Surrogate-model predictions

According to surrogate r2SCAN+rVV10, a film of HfTe₃ (001) on PdCoO₂ (011̄2) has an interfacial work of separation of 0.9 J/m².
At the surrogate r2SCAN+rVV10 level, a film of Nb (110) on trigonal SiO₂ (101̄0) (remark: this method failed a lab check: work of separation) shows an interfacial work of separation of 3.4 J/m².